Surrogate-model predictions

Calculations on a boron atom occupying a zirconium lattice site paired with a cadmium atom occupying a zirconium lattice site in m-ZrO$_{2}$ with ML-predicted HSE06 (remark: shallow levels aren't counted) yield a transition level above valence band (+2/+1) of 0.26 eV.
Calculations on a carbon atom occupying an arsenic lattice site paired with a magnesium atom occupying a gallium lattice site in zinc-blende GaAs (F$\bar{4}$3m, cubic) with ML-estimated HSE06 yield a binding energy (positive if they attract) (between neutral defects) of -0.15 eV.
Calculations on a sodium atom occupying a hafnium lattice site paired with a zirconium atom occupying a hafnium lattice site in zircon-type HfSiO$_{4}$ with ML-predicted HSE06 yield a binding energy (positive if they attract) (Na_Hf(-1) + Zr_Hf(0) → Na_Hf–Zr_Hf(-1)) of 0.06 eV.
Calculations on an aluminum atom occupying a germanium lattice site paired with a titanium atom occupying a germanium lattice site in hexagonal GeO$_{2}$ with ML-predicted HSE06 (remark: shallow levels aren't counted) yield a transition level above valence band (0/-1) of 1.7 eV.
Calculations on a vacancy on the zirconium sublattice paired with an interstitial fluorine atom in ordered Hf$_{0.5}$Zr$_{0.5}$O$_{2}$ (Pc, monoclinic) (ordered alloy structure) with surrogate HSE06 yield a binding energy (positive if they attract) (Fermi level at the conduction band's bottom) of 0.33 eV.
With ML-predicted HSE06, we obtain for an arsenic atom occupying an antimony lattice site paired with a molybdenum atom occupying a gallium lattice site in GaSb-I a binding energy (positive if they attract) (between neutral defects) of 0.16 eV.
Calculations on Nb on Ga's site next to interstitial Cu in β-Ga2O3 (C2/m) with estimated HSE06 yield a binding energy (positive if they attract) (Nb_Ga(+2) + Cu_i(+2) → Nb_Ga–Cu_i(+4)) of -1.21 eV.
With surrogate HSE06, we obtain for a lanthanum atom occupying a hafnium lattice site paired with an interstitial nickel atom in monoclinic HfO$_{2}$ (P2$_{1}$/c, monoclinic) a binding energy (positive if they attract) (between neutral defects) of 3.11 eV.
Calculations on a phosphorus atom occupying an oxygen lattice site paired with a tantalum atom occupying an aluminum lattice site in α-Al$_{2}$O$_{3}$ with ML-HSE06 (remark: shallow levels aren't counted) yield a transition level above valence band (+5/+4) of 1.19 eV.
With surrogate HSE06, we obtain for boron hopping between interstitial positions in Y$_{2}$O$_{3}$ (Ia$\bar{3}$, cubic) (bixbyite, 1- charge state) a migration barrier of 1.94 eV.
Calculations on a calcium atom occupying an indium lattice site paired with a rhenium atom occupying an indium lattice site in zinc-blende InP (F$\bar{4}$3m, cubic) with ML-estimated HSE06 (remark: shallow levels aren't counted) yield a transition level below conduction band (0/-1) of 0.03 eV.
Calculations on Pd on C's site next to a vacancy of C in 4H-SiC (P63mc) with ML-estimated HSE06 (remark: shallow levels aren't counted) yield a transition level above valence band (+1/0) of 1.47 eV.
Calculations on N on Te's site next to interstitial F in ZnTe (F-43m) with estimated HSE06 (remark: shallow levels aren't counted) yield a transition level below conduction band (0/-2) of 1.46 eV.
Calculations on In on Zn's site next to Nb on Zn's site in zinc-blende ZnSe (F-43m) with surrogate HSE06 yield a binding energy (positive if they attract) (Fermi level at the valence band's top) of -0.23 eV.
Calculations on a vacancy on the boron sublattice paired with an interstitial fluorine atom in hexagonal BN with ML-predicted HSE06 yield a binding energy (positive if they attract) (between neutral defects) of 4.67 eV.
Calculations on a titanium atom occupying a zirconium lattice site paired with an interstitial cobalt atom in zircon-type ZrSiO$_{4}$ with ML-HSE06 (remark: shallow levels aren't counted) yield a transition level above valence band (+1/0) of 3.58 eV.
With ML-predicted HSE06, we obtain for Be on Al's site next to interstitial N in wurtzite AlN (P63mc) (remark: shallow levels aren't counted) a transition level above valence band (+1/0) of 1.36 eV.
With surrogate HSE06, we obtain for chromium hopping between interstitial positions in C (Fd$\bar{3}$m, cubic) (diamond-cubic, 3+ charge state) a migration barrier of 2.23 eV.
With surrogate HSE06, we obtain for Sn on Zn's site next to interstitial Cu in wurtzite ZnO (P63mc) (remark: shallow levels aren't counted) a transition level above valence band (+4/+3) of 0.11 eV.
Calculations on a phosphorus atom occupying an oxygen lattice site paired with a tin atom occupying a copper lattice site in cuprite (Cu$_{2}$O) with ML-predicted HSE06 yield a binding energy (positive if they attract) (between neutral defects) of 1.98 eV.
With ML-estimated HSE06, we obtain for iron hopping between interstitial positions in TiO$_{2}$ (I4$_{1}$/amd, tetragonal) (anatase, 2+ charge state) a migration barrier of 0.84 eV.
Calculations on a palladium substitutional paired with an interstitial manganese atom in diamond cubic Si (Fd$\bar{3}$m, cubic) with ML-estimated HSE06 (remark: shallow levels aren't counted) yield a transition level above valence band (+2/+1) of 0.04 eV.
Calculations on a beryllium atom occupying a silicon lattice site paired with a selenium atom occupying a silicon lattice site in zinc-blende Si$_{0.5}$Ge$_{0.5}$ (ordered alloy structure) with ML-HSE06 (remark: shallow levels aren't counted) yield a transition level above valence band (0/-1) of 0.95 eV.
With estimated HSE06, we obtain for Al on Si's site next to La on Si's site in β-Si3N4 (P63/m) (remark: shallow levels aren't counted) a transition level above valence band (-1/-2) of 2.11 eV.
With ML-predicted HSE06, we obtain for a bismuth substitutional paired with an interstitial manganese atom in diamond-cubic Ge a binding energy (positive if they attract) (Bi_Ge(+1) + Mn_i(+1) → Bi_Ge–Mn_i(+2)) of -0.09 eV.
Calculations on an interstitial copper atom paired with an interstitial copper atom in α-quartz SiO$_{2}$ with ML-predicted HSE06 (remark: shallow levels aren't counted) yield a transition level above valence band (+2/0) of 4.11 eV.
Calculations on a chlorine atom occupying an oxygen lattice site paired with an interstitial hydrogen atom in bixbyite In$_{2}$O$_{3}$ (Ia$\bar{3}$, cubic) with ML-HSE06 yield a binding energy (positive if they attract) (between neutral defects) of -0.31 eV.
With ML-estimated HSE06, we obtain for a chlorine atom occupying a nitrogen lattice site paired with a silicon atom occupying a nitrogen lattice site in wurtzite GaN a binding energy (positive if they attract) (Cl_N(+2) + Si_N(0) → Cl_N–Si_N(+2)) of 0.21 eV.
Calculations on Nb migration by the vacancy mechanism in Ag (Fm-3m) (fcc, on Ag's site, paired with a vacancy of Ag) with estimated r²SCAN yield a migration barrier of 0.64 eV.
With surrogate HSE06, we obtain for Be on Sn's site next to Mg on Sn's site in rutile SnO2 (P42/mnm) (remark: shallow levels aren't counted) a transition level above valence band (-1/-2) of 1.59 eV.
With surrogate r²SCAN, we obtain for Nb migration by the interstitial mechanism in WS2 (P63/mmc) (bulk 2H, charge +5) a migration barrier of 1.48 eV.
Calculations on a boron atom occupying a beryllium lattice site paired with a cadmium atom occupying a beryllium lattice site in wurtzite BeO (P6$_{3}$mc, hexagonal) with ML-predicted HSE06 (remark: shallow levels aren't counted) yield a transition level above valence band (-4/-5) of 9.41 eV.